Machine-learning estimates, not calculations

estimated DFT-HSE06 predicts that Ag on Hf's site next to Si on Hf's site in HfO2 (Pca21) (remark: shallow levels aren't counted) has a transition level above valence band (-3/-5) of 5.56 eV.